compound  functional  remark  work of separation [J/m²]
tetragonal Sn(101) deposited on γ-Sr2GeSe4(100)  ML-r2SCAN+rVV10  this method failed a lab check  0.48
Fm-3m RbF(100) on C2/c Y2SiO5(10-1)  ML-r2SCAN+rVV10  this method failed a lab check  0.68
cubic Si(110) deposited on tetragonal AgAlSe2(101)  ML-r2SCAN+rVV10  this method failed a lab check  1.28
Pnma IrGe(001) on F-43m GaAs(110)  ML-r2SCAN+rVV10  this method failed a lab check  1.45
Fm-3m Co2MnSi(110) on Fm-3m BaF2(110)  ML-r2SCAN+rVV10  this method failed a lab check  0.53
cubic Sc2O3(100) deposited on cubic ScSe(100)  ML-r2SCAN+rVV10  this method failed a lab check  1.40
trigonal MgCl2(0001) deposited on C15 ZrW2(100)  ML-r2SCAN+rVV10  this method failed a lab check  0.49
cubic BP(110) deposited on tetragonal HgCdTe2(001) [zincblende (100)]  ML-r2SCAN+rVV10  this method failed a lab check  0.47
orthorhombic BaTiO3(010) deposited on tetragonal Pd4Se(100)  ML-r2SCAN+rVV10  this method failed a lab check  1.28
tetragonal Sn(110) deposited on tetragonal CaO2(001)  ML-r2SCAN+rVV10  this method failed a lab check  2.35
P-62m TaN(10-10) on Fdd2 TiP2S6(100)  ML-r2SCAN+rVV10  this method failed a lab check  2.28
cubic RuS2(100) deposited on zinc-blende BeTe(110)  ML-r2SCAN+rVV10  this method failed a lab check  0.81
hexagonal Ta5N6(10-12) deposited on orthorhombic LaYO3(110)  ML-r2SCAN+rVV10  this method failed a lab check  2.36
P6/mmm YB2(10-10) on Pna21 LiB3O5(100)  ML-r2SCAN+rVV10  this method failed a lab check  1.51
L12 VIr3(111) deposited on rhombohedral Bi(0001)  ML-r2SCAN+rVV10  this method failed a lab check  1.78
C2/m Pt3Si(110) on F-43m BAs(110)  ML-r2SCAN+rVV10  this method failed a lab check  2.37